Estimates for ideal, clean interfaces

ML-r²SCAN+rVV10 predicts that a Sb2TeSe2(0001)/GaAs(111)A stack has an interfacial work of separation of 0.4 J/m^2.

ML-r²SCAN+rVV10 predicts that a Zr5Te4(110)/Au(111) stack has an interfacial work of separation of 1.5 J/m^2.